Estimates, from a fitted model

For each compound: ML-estimated atomic volume [Å³]; ML-estimated enthalpy of formation [eV/atom]; ML-estimated hardness [gigapascals]; ML-estimated thermal conductivity k [W/(m K)]; ML-estimated bulk modulus [GPa]
GaNa₂H₂Cl₅O: 20.8, -1.6, 0.95, 0.83, 15.6
potassium tantalum copper selenide (K₃Ta₂Cu₃Se₈): 26.7, -0.9, 1.64, 1.09, 20.2
InKC₂N₂: 21.0, -0.01, 2.04, 2.69, 22.8
triclinic SrBaP₂O₇ (P1̄, triclinic): 14.48, -3.1, 3.87, 1.44, 61
MoBa₂O₃F₄: 15.77, -3.3, 2.70, 1.61, 55
Gd3Mg0.5Si0.94Ge0.06S7: 21.2, -1.9, 4.18, 1.08, 71
Zr₂Rb₃P₅Se₁₈: 29.0, -0.73, 1.58, 0.73, 16.4
calcium titanium fluoride (Ca₅Ti₃F₂₂): 14.51, -3.9, 2.87, 2.85, 46.9
Bi₃NbNdClO₈: 15.42, -2.2, 3.70, 0.97, 78
Li-Ag-Al compound Li₃Ag₂Al₄: 16.57, -0.20, 2.94, 67, 61
LaP₂Ru₃: 16.24, -0.9, 8.7, 11.7, 165
HoBPt₃: 15.23, -0.9, 5.6, 27.3, 192
monoclinic V₄Na₃BC₁₂O₁₂ (Cm, monoclinic): 13.81, -1.2, 5.3, 3.84, 46.1
orthorhombic SrRb₂SiO₄ (C222₁, orthorhombic): 17.24, -2.8, 3.27, 1.15, 55
Rb3TiO4F3: 17.09, -2.4, 1.69, 0.94, 32.9
germanium carbide (GeC): 11.92, 0.12, 24.4, 536, 198
tin chloride (Sn₂Cl): 28.7, -0.55, 0.80, 4.86, 30.8
iridium oxide (Ir₅O): 13.59, -0.03, 5.7, 23.7, 320
SiZn₁₃: 15.08, -0.03, 3.09, 53, 79
YNi66: 11.18, -0.03, 1.47, 121, 183
lithium nickel hydride (LiNiH₃): 6.87, -0.25, 2.45, 46.7, 73
InCd₄B₃O₁₀: 11.73, -2.0, 5.5, 2.78, 118
TaGe₂H₄C₂Cl₄: 18.51, -0.59, 1.55, 1.37, 10.8
CsHSiN₂O₂: 15.50, -1.4, 2.57, 1.33, 24.1
YP0.96N0.04O4: 11.96, -3.4, 7.4, 8.2, 145
Ti₂Cs₂SiAs₂O₁₂: 14.90, -2.5, 6.0, 1.74, 80
hexagonal samarium silver germanide (SmAgGe) (P6̄2m, hexagonal): 21.2, -0.69, 3.57, 1.94, 89
FeBa₂ScAsSe₃: 26.7, -1.6, 2.71, 1.19, 49.6
tetragonal NdGa₂.₈P₀.₂Cu (I4mm, tetragonal): 18.12, -0.58, 4.19, 26.0, 90
Cs2NO3F: 20.9, -1.5, 0.71, 0.62, 19.4
Li₂NiH₆Mn₄N₄O₃: 9.42, -0.9, 3.69, 2.83, 58
Ti(SO3)2: 13.79, -1.9, 3.69, 2.68, 22.6